A fitted model's guesses for materials that may not exist (not first-principles results)

Formula	Symmetry	Method	Remark	Minimum lattice thermal conductivity [W/(m·K)]
Ba1 Co1 Mn1 P2	I-4m2	ML-r2SCAN	probably metallic, and in good metals electrons carry most of the heat	0.815
Cu5 Li10 Pd1 Sc2	P-3m1	ML-r2SCAN	probably metallic, and in good metals electrons carry most of the heat	0.84
CaIn2As2	P63/mmc	ML-r2SCAN	-	0.591
La6YPt2	C2/m	ML-r2SCAN	probably metallic, and in good metals electrons carry most of the heat	0.303